| crystal | symmetry | theory | result |
|---|---|---|---|
| FeIn2Se4 | I-42m | ML-DFT-r2SCAN | optical permittivity ε_opt 7.27 |
| cubic ordered In0.75Al0.25P | P-43m, no. 215 | ML-r2SCAN+rVV10 | αV/3 at 300 K 4.4 ×10⁻⁶ K⁻¹ |